Crystal  Space group  Theory  Remark  Result
Fe$_{3}$Ta/a-HfO$_{2}$, with 4.5 O/nm² at the interface  -  ML-r2SCAN  a learned potential made the glass; this method failed a lab check  effective work function 4.29 eV
In$_{2}$MgN$_{4}$Si  No. 9  ML-DD-RSH-CAM with spin-orbit coupling  -  predicted band gap 2.86 eV
β-Al$_{0.5}$In$_{0.5}$GaO$_{3}$/β-(In$_{0.25}$Ga$_{0.75}$)$_{2}$O$_{3}$ heterostructure, pseudomorphic on β-Ga$_{2}$O$_{3}$(001)  -  an ML model of a dielectric-dependent hybrid + spin-orbit coupling  this method failed a lab check  hole barrier from the first layer into the second 0.09 eV
intermetallic La$_{3}$Sc$_{13}$Pt$_{7}$Rh$_{3}$(10-10) surface  No. 194  ML-r2SCAN  -  surface energy 1.22 J/m2
RhO$_{2}$ on top of SiGe(110)  -  ML-r2SCAN with HSE06 band edges  this method failed a lab check  electron barrier 0.71 eV
Zn3Au  I4/mmm  ML-PBEsol  -  phonon-limited resistivity at 300 K 6.8 μΩ cm
SiGe (Ge fraction 0.5625)/In$_{0.4375}$Al$_{0.0625}$Ga$_{0.5}$As heterostructure, pseudomorphic on Zn$_{0.6875}$Cd$_{0.3125}$Se(001)  -  ML-HSE06 + spin-orbit coupling  this method failed a lab check  hole barrier from the first layer into the second 0.33 eV
intermetallic BeGa$_{4}$FeRu$_{4}$(01-11) surface  No. 164  ML-PBEsol  -  work function 4.66 eV